Properties predicted by machine learning for possibly hypothetical materials

- non-crystalline 44Al₂O₃–17.2La₂O₃–27.6SrO–11.2Nb₂O₅ (mol%): ML-r2SCAN with HSE06's shift (remark: a learned potential made the glass; this method failed a lab check) predicted Tauc gap 4.90 eV
- non-crystalline Hf₀.₄₉Zr₀.₃Al₀.₂₁O₀.₉₂₈N₀.₆₄₅: ML-r2SCAN with HSE06's shift (remark: a learned potential made the glass; this method failed a lab check) predicted Tauc gap 3.41 eV
- non-crystalline Sr₀.₄₅B₀.₃₃Si₀.₂₂O₀.₆₆₄N₀.₄₈₁: ML-r2SCAN with HSE06's shift (remark: a learned potential made the glass; this method failed a lab check) predicted Tauc gap 4.28 eV
- non-crystalline 51.1TiO₂–13.6La₂O₃–18.2SiO₂–17BaO (mol%): ML-r2SCAN with HSE06's shift (remark: a learned potential made the glass; this method failed a lab check) predicted Tauc gap 4.52 eV
- non-crystalline B₂₆Te₅₆Se₁₈: ML-r2SCAN with HSE06's shift (remark: a learned potential made the glass; this method failed a lab check) predicted Tauc gap 1.02 eV
- amorphous Hf43Al37Ba20 oxide: ML-r2SCAN with HSE06's shift (remark: a learned potential made the glass; this method failed a lab check) predicted Tauc gap 5.65 eV
- non-crystalline 87Al₂O₃–13Ta₂O₅ (mol%): ML-r2SCAN with HSE06's shift (remark: a learned potential made the glass; this method failed a lab check) predicted Tauc gap 5.22 eV
- non-crystalline B₀.₅₉Ba₀.₂₈Zr₀.₁₃O₀.₅₇N₀.₅₇: ML-r2SCAN with HSE06's shift (remark: a learned potential made the glass; this method failed a lab check) predicted Tauc gap 3.73 eV
- non-crystalline Si₀.₉₂Ca₀.₀₈O₀.₄₉₁N₀.₉₅₃: ML-r2SCAN with HSE06's shift (remark: a learned potential made the glass; this method failed a lab check) predicted Tauc gap 4.88 eV
- non-crystalline In₂₄Si₂₂P₈Se₄₆: ML-r2SCAN with HSE06's shift (remark: a learned potential made the glass; this method failed a lab check) predicted Tauc gap 1.24 eV
- non-crystalline 42HfO₂–38SnO₂–20MgO (mol%): ML-r2SCAN with HSE06's shift (remark: a learned potential made the glass; this method failed a lab check) predicted Tauc gap 3.89 eV
- amorphous Si77B23 oxynitride with 42% N: ML-r2SCAN with HSE06's shift (remark: a learned potential made the glass; this method failed a lab check) predicted Tauc gap 5.22 eV
- non-crystalline 73SiO₂–7.9Al₂O₃–14.6CaO–4.5B₂O₃ (mol%): ML-r2SCAN with HSE06's shift (remark: a learned potential made the glass; this method failed a lab check) predicted Tauc gap 7.00 eV
- non-crystalline 52.6SiO₂–42.1GeO₂–5.3Al₂O₃ (mol%): ML-r2SCAN with HSE06's shift (remark: a learned potential made the glass; this method failed a lab check) predicted Tauc gap 5.52 eV
- amorphous Nb87Hf13 oxide: ML-r2SCAN with HSE06's shift (remark: a learned potential made the glass; this method failed a lab check) predicted Tauc gap 4.19 eV
- non-crystalline Sb₁₇S₃₅Se₄₈: ML-r2SCAN with HSE06's shift (remark: a learned potential made the glass; this method failed a lab check) predicted Tauc gap 1.45 eV
- amorphous Hf69Ti22Ta9 oxide: ML-r2SCAN with HSE06's shift (remark: a learned potential made the glass; this method failed a lab check) predicted Tauc gap 4.34 eV
- non-crystalline Ga₂₁In₇Te₇₂: ML-r2SCAN with HSE06's shift (remark: a learned potential made the glass; this method failed a lab check) predicted Tauc gap 0.76 eV
- non-crystalline 58HfO₂-26TeO₂-16TiO₂ (mol%): ML-r2SCAN with HSE06's shift (remark: a learned potential made the glass; this method failed a lab check) predicted Tauc gap 3.98 eV
- amorphous S31Sb8Te61: ML-r2SCAN with HSE06's shift (remark: a learned potential made the glass; this method failed a lab check) predicted Tauc gap 0.60 eV
- non-crystalline 74Y₂O₃–26Nb₂O₅ (mol%): ML-r2SCAN with HSE06's shift (remark: a learned potential made the glass; this method failed a lab check) predicted Tauc gap 4.57 eV
- non-crystalline 62.5SiO₂–25B₂O₃–12.5MgO (mol%): ML-r2SCAN with HSE06's shift (remark: a learned potential made the glass; this method failed a lab check) predicted Tauc gap 7.49 eV
- amorphous Si39Al36P19Zr6 oxynitride with 22% N: ML-r2SCAN with HSE06's shift (remark: a learned potential made the glass; this method failed a lab check) predicted Tauc gap 4.81 eV
- non-crystalline 45.9Al₂O₃–36.1ZrO₂–18Bi₂O₃ (mol%): ML-r2SCAN with HSE06's shift (remark: a learned potential made the glass; this method failed a lab check) predicted Tauc gap 4.21 eV